These calculated values have been blurred a little, so none is exact.

The approximate r²SCAN (VASP, unrelaxed) data give the electron Schottky barrier shift ΔφBn for a-Ni0.50Si0.50/Si (contact sample 4, dopant: Ga_Si, plane 3, site 3, NN: 4 Si) as 0.32 eV.
Turning to the interface of In0.375Ga0.625As0.625P0.375 with In0.5625Ga0.4375P, coherently strained to (001)-oriented In0.5625Ga0.4375P, the approximate HSE06 + spin-orbit coupling conduction band offset Ec(In0.5625Ga0.4375P) − Ec(In0.375Ga0.625As0.625P0.375) amounts to about 0.08 eV.
Our approximate r²SCAN+rVV10 estimate of the W_sep for R-3m SnSb2Te4(0001)/P312 SrGeTeO6(11-22) is about 0.73 J/m².
Approximate HSE06 | an O_P-O_P pair in GaP (gallium(III) phosphide) (remark: the host may rearrange around O_P–O_P(0)) | binding energy of the complex (neutral pair from neutral constituents, energy released on pairing) | 1.4 eV
Going by approximate r2SCAN, the E_seg (from bulk Si) for Tl_Ge or Tl_Si at the Ge/Si(110) interface (1.59·10¹⁴ at./cm²) should be about -0.27 eV.
Based on approximate r2SCAN, the migration barrier height along [0 0 1] for Mn migration by the interstitial mechanism in Si3N4 (P63/m, β-phase, charge +2, unpaired electrons: 5) is estimated at 0.30 eV.
If approximate HSE06 is used for a Mg_Zn-Al_Ga pair in InGaZnO4 (IGZO) (P2/m, ordered alloy structure), the resulting binding energy of the complex (neutral pair from neutral constituents, energy released on pairing) is about 0.3 eV.
Applied to an Al_Sc-Al_Sc pair in C-type scandia, approximate r2SCAN gives the binding energy of the complex (Al_Sc^{0} + Al_Sc^{1+} → (Al_Sc-Al_Sc)^{1+}, energy released on pairing) as 0.0 eV.
For a Nb_Ti-Na_Sr pair in tetragonal STO (I4/mcm) (remark: sensitive to the host's soft mode; the perfect host can distort, which the reference lacks), the binding energy of the complex (neutral pair from neutral constituents, energy released on pairing) at the approximate HSE06 level of theory is 3.68 eV.
Applied to a Si_Ge-Si_Ge pair in rutile germania, approximate HSE06 gives the binding energy of the complex (neutral pair from neutral constituents, energy released on pairing) as about 0.33 eV.
Entry for a W_Hf-Al_Hf pair in ordered Hf0.5Zr0.5O2 (Pc, ordered alloy structure): approximate HSE06 binding energy of the complex (neutral pair from neutral constituents, energy released on pairing) = 2.29 eV.
Density functional theory with approximate r²SCAN with hybrid band edges puts the valence band offset Ev(GaN) − Ev(Hf0.7In0.3O1.85) for an a-Hf0.7In0.3O1.85/GaN stack (remark: a learned potential made the glass) at 1.54 eV.
In the case of N in place of Ge or Si at the interface of Ge on Si0.25Ge0.75(001) (1.59×10¹⁴ per cm²) (remark: another sort of site lies lower; the alloy is an ordered stand-in), the interfacial segregation energy relative to bulk Si0.25Ge0.75 from approximate HSE06 is -0.04 eV.
This section concerns R-3 MgPdF6(01-12) on Fddd RuAl2(001), whose valence band offset Ev(MgPdF6) − Ev(RuAl2) in approximate r²SCAN+rVV10 with HSE06 band edges is -3.01 eV.
The approximate r2SCAN prediction for the transition level ε(1−/3−) measured from the VBM of an O_N-Ge_Si pair in β-silicon nitride (P6_3/m) (remark: the host may rearrange around Ge_Si–O_N(-3); some electrons of Ge_Si–O_N(-3) may be the host's own) is 5.0 eV.
As for Ga on Zr's site next to Sc on Zr's site in monoclinic ZrO2 (P21/c) (remark: the host may rearrange around Ga_Zr–Sc_Zr(0)), the binding energy of the complex (neutral pair from neutral constituents, energy released on pairing) with approximate HSE06 comes out at 1.18 eV.
[approximate HSE06] The E_seg (from bulk Si) for S in place of Si at the interface of GaP on Si(001) (1.69×10¹⁴ per cm²) is -0.39 eV.
With exchange and correlation described by approximate r²SCAN+rVV10 with HSE06 band edges, the valence band offset Ev(AlInP2) − Ev(InGaO3) for P6_3/mmc InGaO3(11-20) with a P-4m2 AlInP2(100) [zincblende (110)] overlayer is 2.40 eV.
